Surrogate-model predictions

We ran ML-predicted r2SCAN+rVV10 on In (110)/TiAl3 (001) and found that its W_sep is 2.2 J/m².

We ran ML-predicted r2SCAN+rVV10 on Au (110)/RuAl2 (001) (remark: this method failed a lab check: work of separation) and found that its W_sep is 2.8 J/m².

When Mo (111)/Sr (0001) is calculated with ML-predicted r2SCAN+rVV10, the W_sep is 2.4 J/m².

When CrB (010)/BaZnO2 (01-12) is calculated with ML-predicted r2SCAN+rVV10 (remark: this method failed a lab check: work of separation), the W_sep is 2 J/m².

When Pmmn Cu3Ge(001) on I4/mmm TiH2(101) is calculated with ML-predicted r2SCAN+rVV10, the W_sep is 2 J/m².

When TbNiSb (100)/InSb (100) is calculated with ML-predicted r2SCAN+rVV10, the W_sep is 1.7 J/m².

When Ti5Si4 (001)/Co2AlSi2 (11-20) is calculated with ML-predicted r2SCAN+rVV10, the W_sep is 3.4 J/m².